Formula, Symmetry, Case, Theory, Remark, Result
Mn2Sm2GeO12, P-1, -, ML-DFT-HSE06, 4f levels left out, estimated band-gap energy 2.20 eV
InAlSbSe, P-3m1, -, ML-r2SCAN+rVV10, -, bulk modulus 31.5 GPa
monolayer HfSe2 on VS2, -, -, ML-r2SCAN+rVV10 with HSE06 band edges, this method failed a lab check, n-type SBH 0.77 eV
LaTiAsO₆, P312, -, ML-r2SCANh, without LO-TO splitting, highest Γ-point phonon frequency 725 cm-1
BaZn3, R-3m, (0001) surface, ML-r2SCAN+rVV10, -, vacuum work function 2.07 eV
amorphous Zr63B28Co9, -, -, ML-DFT-r2SCAN, a learned potential made the glass; the modulus is about 15% above a fully relaxed glass's, Young's modulus of elasticity 108 GPa
RuP4, P-1, Se on P's site, ML-r2SCAN with HSE06 band edges, further charges may be stable, (0/+) defect level above the top of the valence band 1.79 eV
Ta₃Cu₆Bi₃Te₂O₂₂, P1, -, ML-DFT-r2SCAN, -, bulk modulus 91 GPa
ZrZn on β-Ga2O3(001), -, -, ML-DFT-r2SCAN, -, interface energy -2.62 J m-2
Sb4Zn2O, Pm, (001) surface, ML-DFT-r2SCAN, -, vacuum work function 4.75 eV
Mo(110) deposited on Ti-terminated TiB₂(0001) (aluminium diboride structure), -, -, ML-r2SCAN+rVV10, this method failed a lab check, work of separation W_sep 5.47 J m-2
WSSe monolayer (S side down) on a TiTe₂ electrode, -, -, ML-r2SCAN+rVV10, -, unrelaxed separation energy per unit area 0.27 J m-2
Nb4N5 on GaN(000-1), -, -, ML-r2SCAN with HSE06 band edges, this method failed a lab check, n-type SBH 1.05 eV
AlAtO6, C2, -, ML-r2SCAN+rVV10, -, estimated band-gap energy 1.41 eV
Al(001) deposited on MgWO₄(010) (wolframite structure), -, -, ML-r2SCAN+rVV10, this method failed a lab check, work of separation W_sep 0.61 J m-2
SrNb2O6, Pbam, -, ML-DFT-r2SCAN, -, "average LTC at 300 K excluding isotope scattering, from r2SCAN Boltzmann transport calculations 4.3 W m⁻¹ K⁻¹"
(100)-oriented Y₃Co₄Si₄ surface, I-43m, -, ML-DFT-r2SCAN, -, E_surf 1.89 J m-2
CaSn0.5Ge0.5O3/Ba0.5Sr0.5TiO3 on Ba0.5Sr0.5Sn0.25Ti0.75O3(001), -, -, an ML model of a dielectric-dependent hybrid + SOC, this method failed a lab check, conduction-band edge of Ba₀.₅Sr₀.₅TiO₃ above that of CaSn₀.₅Ge₀.₅O₃ -0.21 eV
Sr5Cu4Ni2Pd5, P-6m2, (0001) surface, ML-DFT-r2SCAN, -, E_surf 0.80 J m-2
"In₀.₇₅Al₀.₁₈₇₅Ga₀.₀₆₂₅As/InₓGa₁₋ₓAs (x = 0.5), strained to InAs (001)", -, -, ML-HSE06 + SOC, this method failed a lab check, conduction-band edge of In₀.₅Ga₀.₅As above that of In₀.₇₅Al₀.₁₈₇₅Ga₀.₀₆₂₅As -0.13 eV
Ge with an amorphous HfₓGe₁₋ₓO₂ (x = 0.6) overlayer, -, -, ML-r2SCAN with hybrid band edges, a learned potential made the glass; this method failed a lab check, conduction band offset (Hf₀.₆Ge₀.₄O₂ minus Ge) 2.27 eV
amorphous Cu45Al30Ta25 oxide, -, -, ML-r2SCAN with HSE06's shift, a learned potential made the glass; this method failed a lab check, estimated Tauc optical gap 4.17 eV
Y₄InN₅, P2/m, "Ti substituting for In (Ti_In), in the growth environment that most promotes this defect", ML-r2SCAN with HSE06 band edges, further charges may be stable, defect formation energy E^f for a mid-gap Fermi level 0.24 eV
Li6RhPd, Pm-3, (211) surface, ML-DFT-r2SCAN, -, vacuum work function 3.01 eV